Predictions of a model fitted to DFT for possibly hypothetical materials.

ML-r2SCAN predicts that Sc18CO6N11 (P6mm, No. 183) has a maximum plasma energy ħω_p of 3.1 eV.

ML-r2SCAN predicts that LaFeSiP (P4/nmm) has a maximum plasma energy ħω_p of 2.7 eV.

ML-r2SCAN gives ZnNbPd4 (C2/m, No. 12) a maximum plasma energy ħω_p of 5.5 eV.

ML-r2SCAN gives Ba4AlSn3 (Pmm2, No. 25) a maximum plasma energy ħω_p of 2.3 eV.

ML-r2SCAN gives YbPtIn2 (Cmcm) a maximum plasma energy ħω_p of 4.4 eV.

ML-r2SCAN predicts that BaPd2Si2 (I4/mmm, No. 139) has a maximum plasma energy ħω_p of 5.6 eV.

ML-r2SCAN gives Sc3HfIr4 (P4/mmm) a maximum plasma energy ħω_p of 6.8 eV.

ML-r2SCAN gives Sc2AlP (Cmcm, No. 63) a maximum plasma energy ħω_p of 3.9 eV.

ML-r2SCAN gives YGaPd23W3 (Pnnm, No. 58) a maximum plasma energy ħω_p of 3.1 eV.

ML-r2SCAN predicts that Zr4CoTa2 (I4/mcm, No. 140) has a maximum plasma energy ħω_p of 3.3 eV.

ML-r2SCAN predicts that Sc8Ge2Al (P-3, No. 147) has a maximum plasma energy ħω_p of 1.7 eV.

ML-r2SCAN+rVV10 predicts that Y2BiAs (P63/mmc, No. 194) has a maximum plasma energy ħω_p of 2.4 eV.

ML-r2SCAN+rVV10 gives Sr6SbSe2I3 (C2/m, No. 12) a maximum plasma energy ħω_p of 3.0 eV.

ML-r2SCAN predicts that NdCu9Al2 (I41/amd, No. 141) has a maximum plasma energy ħω_p of 4.5 eV.

ML-r2SCAN predicts that Ti8Be5Cu5Si6 (Pmn21, No. 31) has a maximum plasma energy ħω_p of 2.7 eV.

ML-r2SCAN gives LaRu2Ge2 (P4/nmm, No. 129) a maximum plasma energy ħω_p of 4.3 eV.

ML-r2SCAN predicts that Sc3TaMn8 (Fdd2, No. 43) has a maximum plasma energy ħω_p of 1.5 eV.

ML-r2SCAN gives Ba2Ti4Al12In10Pt7 (P-31m, No. 162) a maximum plasma energy ħω_p of 3.9 eV.

ML-r2SCAN gives TiIn3Cu2 (Cmmm) a maximum plasma energy ħω_p of 4.2 eV.

ML-r2SCAN predicts that Ca4SiN (P4/mmm, No. 123) has a maximum plasma energy ħω_p of 2.7 eV.

ML-r2SCAN predicts that Sr4Ag3HgPt2 (Amm2, No. 38) has a maximum plasma energy ħω_p of 4.0 eV.

ML-r2SCAN gives Rb5Cd2Tl11 (Amm2, No. 38) a maximum plasma energy ħω_p of 2.9 eV.

ML-r2SCAN predicts that Sc4Pt3Rh (P4/mmm, No. 123) has a maximum plasma energy ħω_p of 6.7 eV.

ML-r2SCAN predicts that Cu2HgAl3 (P-4m2, No. 115) has a maximum plasma energy ħω_p of 8.1 eV.